Properties predicted by machine learning for real and hypothetical materials (not first-principles results).

At the ML-r²SCAN+rVV10 level, Tl4La3PrSe8 in R-3m shows a cohesive energy per atom with spin-orbit coupling (SOC) of 4.39 eV atom⁻¹. According to ML-r2SCAN meta-GGA, a neutral tin-site vacancy in orthorhombic Ga<sub>2</sub>Sc<sub>6</sub>Sn in Immm (at the Sn-rich extreme) has a Δμ<sub>tot</sub> of 0.03 Bohr magnetons. According to ML-HSE06 hybrid DFT, iodine substituting for tellurium in rhombohedral As<sub>2</sub>SeTe<sub>2</sub> in R-3m (remark: further charges may be stable) has an E<sub>CBM</sub> - E(+/0) of 0.00 eV. At the ML-r2SCAN meta-GGA level, tetragonal Al<sub>2</sub>Pt<sub>2</sub>Sr in I4/mmm shows a DOS at E<sub>F</sub> of 0.432 per eV per atom. According to ML-r2SCAN meta-GGA, tetragonal MgSi<sub>2</sub>Yb<sub>2</sub> in P4/mbm has a reflectance at the local minimum of the reflection spectrum of 38.1 %. According to ML-r2SCAN meta-GGA, Ag8ZnAl2 in C2/m has an ε<sub>2</sub>^inter(0.5 eV) of 81. At the ML-r²SCAN with spin–orbit coupling level, hexagonal AsK<sub>2</sub>Rb in P6<sub>3</sub>/mmc shows a valence-band linear Rashba/Dresselhaus spin-splitting coefficient of 0.0000 eV Å. According to ML-r²SCAN+rVV10, orthorhombic Ag<sub>2</sub>Br<sub>3</sub>Cl<sub>3</sub>Cs<sub>4</sub> in Pmm2 has a longitudinal wave speed c<sub>L</sub> of 2.47 km s⁻¹. At the ML-r2SCAN meta-GGA level, hexagonal GaGe<sub>2</sub>Mg<sub>6</sub> in P-62m shows an unscreened intraband plasma energy of 4.24 eV. At the ML-r²SCAN+rVV10 level, Pb(111) on CaWO4(112) (scheelite structure) (remark: this method failed a lab check) shows a W<sub>ad</sub> (capped at 2γ_metal) of 0.341 J/m². At the ML-r²SCAN+rVV10 level, monoclinic Cd<sub>6</sub>ClHHgS<sub>7</sub> in Cm shows a Young's modulus of 32.1 GPa. According to ML-HSE06 hybrid DFT, monoclinic La<sub>2</sub>Mo<sub>2</sub>O<sub>7</sub> in C2/c has an estimated band gap in the presence of spin-orbit coupling of 1.13 eV.